# A fitted model's guesses for real and hypothetical materials

Crystal	Space group	Functional	Absorption of a small sphere in water (700 to 1350 nm) [μm²/μm³]
Y12NbV4Zn5Ga2	Cmmm	ML-DFT-r2SCAN	5.6
Sc6CdAl	P4/mmm	ML-DFT-r2SCAN	5.3